Properties predicted by machine learning for real and hypothetical materials (not simulated directly)

[ML-r²SCAN+rVV10] C21H15FO2S (P21): conduction-band effective mass = 7 mₑ
[ML-r2SCAN] PbLa₃VO₈ (Cmcm, No. 63): conduction-band effective mass = 4 mₑ
[ML-r2SCAN] NaCr₂ScO₈ (P1, No. 1): conduction-band effective mass = 3 mₑ
[ML-r²SCAN+rVV10] Sr₃(BO₃)₂ (strontium orthoborate) (R3̄c, No. 167): conduction-band effective mass = 0.5 mₑ
[ML-HSE06 with spin-orbit coupling where it matters, over all directions] C22H26N4O4 (P-1): conduction-band effective mass = 5 mₑ
[ML-r²SCAN+rVV10] BeH2Cl2 (C2/m): conduction-band effective mass = 0.8 mₑ
[ML-r2SCAN] KZn₄ScO₆ (R3̄m, No. 166): conduction-band effective mass = 0.3 mₑ
[ML-r²SCAN+rVV10] C₇H₁₁F₃O₂Cr (P1̄, No. 2): conduction-band effective mass = 16 mₑ
[ML-r²SCAN+U] AgCuCr₂O₄ (P6̄m2, No. 187): conduction-band effective mass = 1.2 mₑ
[ML-r2SCAN] La₃YTi₄O₁₄ (R3̄m, No. 166): conduction-band effective mass = 1.6 mₑ
[ML-r2SCAN] NaScSnGeF₈ (P3, No. 143): conduction-band effective mass = 2.1 mₑ
[ML-r2SCAN] Li₂ZnGeO₄ (lithium zinc germanate) (P4/mmm, No. 123): conduction-band effective mass = 0.4 mₑ
[ML-r2SCAN] RbKZn₂P₂ (P3̄m1, No. 164): conduction-band effective mass = 0.4 mₑ
[ML-r²SCAN+rVV10] Be₄PoTe₃ (Pmn2₁, No. 31): conduction-band effective mass = 0.4 mₑ
[ML-r²SCAN+rVV10] Hg₂Y₂HfSe₆ (C2/m, No. 12): conduction-band effective mass = 0.6 mₑ
[ML-r2SCAN] Rb₂NaYF₆ (Fm3̄m, No. 225): conduction-band effective mass = 0.5 mₑ